formula  symmetry  case  functional  remark  result
monoclinic As₂Te₃(100)/tetragonal LuVO₄(100) interface  -  -  ML-r2SCAN+rVV10 with HSE06 band edges  -  valence offset (film less substrate) 3.52 eV
Ga₀.₈Ti₀.₂O₁.₆ in contact with GaN  -  -  ML-r2SCAN with hybrid band edges  a learned potential made the glass; this method failed a lab check  electron barrier 0.94 eV
Zr2AlO3  Amm2  (102) surface  ML-r2SCAN  -  adsorption energy of Cl by r2SCAN -2.77 eV
MnTa₂B₆  P6/mmm  -  ML-r2SCAN  -  shear modulus 208 GPa
K0.5Ag0.5TaO3/SrSnO3 on KTaO3(001)  -  -  an ML model of a dielectric-dependent hybrid with spin–orbit coupling  this method failed a lab check  electron barrier from the first layer into the second 0.20 eV
InSiTe₃  C2/m  Mn_Te defect  ML-DD-RSH-CAM  further charges may be stable  transition level above valence band (+1/0) 0.41 eV
amorphous Zn64Ga15Si13Sn8 oxide  -  -  ML-r2SCAN  a learned potential made the glass  static dielectric constant 11.5
bct In(101) on α-BaCu₂Se₂(101)  -  -  ML-r2SCAN+rVV10  this method failed a lab check  work of separation 0.90 J/m²
Si₂₆As₁₆Te₃₄Se₂₄ glass (at.%)  -  -  ML-r2SCAN+D3  a learned potential made the glass  predicted gap without tail states 1.52 eV
Zr₆RhPt (112̄6) surface  R3̄  -  ML-r2SCAN  -  surface energy 1.80 J/m2
Ga₀.₅In₀.₅P/In₀.₁₈₇₅Al₀.₈₁₂₅As₀.₆₂₅P₀.₃₇₅ heterostructure, strained to GaAs (001)  -  -  ML-HSE06 with spin–orbit coupling  this method failed a lab check  electron barrier from the first layer into the second -0.06 eV
(HfO₂)₀.₇₅₄(Nb₂O₅)₀.₀₉₃(SiO₂)₀.₁₅₃ glass  -  -  ML-r2SCAN+rVV10  a learned potential made the glass  Young's modulus 121 GPa
hexagonal CaIn₂P₂(101̄0) on corundum-type Cr₂O₃(0001)  -  -  ML-r2SCAN+rVV10  this method failed a lab check  work of separation 0.95 J/m²
Al6InTe8I  Cm  -  ML-r2SCAN+rVV10  -  hole mass 1.40 m_e
Sr2LaZn6  P6/mmm  -  ML-r2SCAN  -  shear modulus 16.2 GPa
Mg4TiZn5Ir2W  P1  -  ML-r2SCAN  -  plasma frequency 2.91 eV
TaSe₂/TiS₃ monolayer junction  -  -  ML-r2SCAN+rVV10 with HSE06 band edges  this method failed a lab check  electron barrier 0.79 eV
Ni3Pd2Pt3  C2/m  -  ML-r2SCAN  -  bulk modulus 212 GPa
In₂WO₅ (001) surface  P2₁/c  -  ML-RPBE  -  adsorption energy of OH by RPBE 0.52 eV
Y₇MnSi₂PdAu₂  I4̄m2  -  ML-r2SCAN  -  bulk modulus 76 GPa
Ba₂Nb₇O₆N₄ (201) surface  C2/m  -  ML-r2SCAN  -  surface energy 1.27 J/m2
C14H14N2O2S  P-1  -  ML-TASK  -  predicted band gap 3.34 eV
Hf₄TaN₅  I4/m  -  ML-HSE06  -  predicted band gap 0.00 eV
KSnAs  P42₁2  at 300 K  ML-r2SCAN  -  isotopically pure lattice thermal conductivity 1.24 W/(m K)
rhombohedral LiTaO₃(112̄0) on M'-type GdTaO₄(010)  -  -  ML-r2SCAN+rVV10  this method failed a lab check  work of separation 1.91 J/m²
NiWO₄  I4₁/a  -  ML-r2SCAN+U  -  shear modulus 61 GPa
Cu₂ZnSiS₄  Pmn2₁  Ba_Zn defect  ML-HSE06  further charges may be stable  transition level above valence band (0/-1) 2.54 eV
Si₀.₉₅Al₀.₀₅O₁.₂₄₇N₀.₄₈₅ glass  -  -  ML-r2SCAN+rVV10  a learned potential made the glass  formation energy -2.34 eV/atom
HfPd₃/InAs(110) contact  -  -  ML-r2SCAN  -  interface energy 1.04 J/m²
tetragonal TlTcO₄  -  -  ML-r2SCAN  -  bulk modulus 26.2 GPa
BaO(001) (rock salt type)/Sn(100) interface  -  -  ML-r2SCAN+rVV10 with HSE06 band edges  -  electron barrier 0.98 eV
Ba₅Ca₅Se₄S₆  R3̄m  N_S defect  ML-HSE06  further charges may be stable  transition level above valence band (0/-1) 1.49 eV